Estimated by a model fitted to DFT

crystal & functional & remark & result \\
\hline
Ti$_3$Al(0001) [P6$_3$/mmc]/Ti$_3$InN(100) [Pm-3m] & surrogate r²SCAN+rVV10 & - & work of separation per unit area 3.7 J/m2 \\
Ce(111) on a Nb$_2$O$_5$(111) substrate & surrogate r²SCAN+rVV10 & this method failed a lab check: a work of adhesion's change between two substrates & interface separation energy 2.76 J/m2 \\
P4/nmm HfSiS(001) on Pm-3m BaZrO3(110) & surrogate r²SCAN+rVV10 & this method failed a lab check: work of separation & work of separation per unit area 0.92 J/m2 \\
PdAs$_2$(111) [Pa-3]/TlBiS$_2$(0001) [R-3m] & surrogate r²SCAN+rVV10 & this method failed a lab check: work of separation & work of separation per unit area 0.59 J/m2 \\
Cr(100) [Im-3m]/Ca$_2$Si(100) [Pnma] & surrogate r²SCAN+rVV10 & this method failed a lab check: work of separation & work of separation per unit area 1.35 J/m2 \\
TmIn$_3$(110) [Pm-3m]/BaAg$_2$(112) [Imma] & surrogate r²SCAN+rVV10 & - & work of separation per unit area 1.67 J/m2 \\
ScRh$_3$(110) [Pm-3m]/RuGe(110) [P2$_1$3] & surrogate r²SCAN+rVV10 & this method failed a lab check: work of separation & work of separation per unit area 4.05 J/m2 \\
Rb$_2$O(100) [Fm-3m]/La$_2$O$_3$(0001) [P-3m1] & surrogate r²SCAN+rVV10 & - & work of separation per unit area 0.27 J/m2 \\
Hf$_3$Ge(110) [P4$_2$/n]/ZrGe$_2$(010) [Cmcm] & surrogate r²SCAN+rVV10 & - & work of separation per unit area 4.55 J/m2 \\
Pb(001) on W-ended WC(0001) (tungsten carbide structure) & surrogate r²SCAN+rVV10 & this method has passed no lab check, and failed one on pairs that react & interface separation energy 2.44 J/m2 \\
ThSe(100) [Fm-3m]/GaF$_3$(11-20) [R-3c] & surrogate r²SCAN+rVV10 & this method failed a lab check: work of separation & work of separation per unit area 1.89 J/m2 \\
Fm-3m InTe(111) on Pm-3m ScRh3(100) & surrogate r²SCAN+rVV10 & - & work of separation per unit area 2.73 J/m2 \\
Fm-3m Pt(110) on P-6m2 MoP(10-11) & surrogate r²SCAN+rVV10 & - & work of separation per unit area 4.04 J/m2 \\
Pt(110) [Fm-3m]/Ti$_9$Se$_2$(010) [Pbam] & surrogate r²SCAN+rVV10 & - & work of separation per unit area 4.25 J/m2 \\
Ti$_3$SiC$_2$(0001) [P6$_3$/mmc]/InP(111)B [F-43m] & surrogate r²SCAN+rVV10 & this method failed a lab check: work of separation & work of separation per unit area 3.72 J/m2 \\
YPt$_2$(111) [Fd-3m]/Ti$_2$O(0001) [P-3m1] & surrogate r²SCAN+rVV10 & - & work of separation per unit area 5.05 J/m2 \\
SrMg(110) [Pm-3m]/HfSi(001) [Pnma] & surrogate r²SCAN+rVV10 & - & work of separation per unit area 1.72 J/m2 \\
Nb$_2$Se(100) [C2/m]/CaF$_2$(111) [Fm-3m] & surrogate r²SCAN+rVV10 & this method failed a lab check: work of separation & work of separation per unit area 0.56 J/m2 \\
Ti$_3$AlN(110) [Pm-3m]/Mo$_5$Si$_3$(110) [I4/mcm] & surrogate r²SCAN+rVV10 & - & work of separation per unit area 4.26 J/m2 \\
TiW(110) [Fd-3m] [bcc (110)]/GaAs(110) [F-43m] & surrogate r²SCAN+rVV10 & this method failed a lab check: work of separation & work of separation per unit area 2.67 J/m2 \\
CaH$_2$(011) [Pnma]/PtS(110) [P4$_2$/mmc] & surrogate r²SCAN+rVV10 & - & work of separation per unit area 2.39 J/m2 \\
YNi$_2$(100) [Fd-3m]/NiSb(10-10) [P6$_3$/mmc] & surrogate r²SCAN+rVV10 & - & work of separation per unit area 2.61 J/m2 \\
Ti(0001) [P6$_3$/mmc]/HfGe$_2$(021) [Cmcm] & surrogate r²SCAN+rVV10 & - & work of separation per unit area 3.74 J/m2 \\
CeO$_2$(111) [Fm-3m]/Ba$_2$NF(01-12) [R-3m] & surrogate r²SCAN+rVV10 & - & work of separation per unit area 0.8 J/m2 \\
P4/mmm Sr2Nb5O9(001) on Fm-3m Co2FeGa(100) & surrogate r²SCAN+rVV10 & - & work of separation per unit area 2.6 J/m2 \\
TiN(100) [Fm-3m]/PbF$_4$(001) [I4/mmm] & surrogate r²SCAN+rVV10 & this method failed a lab check: work of separation & work of separation per unit area 2.74 J/m2 \\
F-43m BP(110) on P-62m CaP(10-10) & surrogate r²SCAN+rVV10 & - & work of separation per unit area 1.65 J/m2 \\
PmPo(100) [Fm-3m]/CdO(100) [Fm-3m] & surrogate r²SCAN+rVV10 & this method failed a lab check: work of separation & work of separation per unit area 1.53 J/m2 \\
Mo$_2$N(001) [I4$_1$/amd]/Al(100) [Fm-3m] & surrogate r²SCAN+rVV10 & - & work of separation per unit area 2.77 J/m2 \\
Cr$_2$AlC(10-10) [P6$_3$/mmc]/Cr(100) [Im-3m] & surrogate r²SCAN+rVV10 & - & work of separation per unit area 2.83 J/m2 \\
CoPt(100) [P4/mmm]/AgScSe$_2$(10-12) [P-3m1] & surrogate r²SCAN+rVV10 & this method failed a lab check: work of separation & work of separation per unit area 2.16 J/m2 \\
NdMg$_2$(111) [Fd-3m]/PrB$_6$(111) [Pm-3m] & surrogate r²SCAN+rVV10 & - & work of separation per unit area 2.37 J/m2 \\